Properties predicted by machine learning.

crystal	functional	remark	formation energy per atom [eV per atom]
amorphous Al0.7La0.12Sc0.1Si0.08O1.54	ML-r2SCAN meta-GGA	a learned potential made the glass	-3.3
amorphous Si60Ta40 oxynitride with 32% N	ML-r2SCAN meta-GGA	a learned potential made the glass	-2.2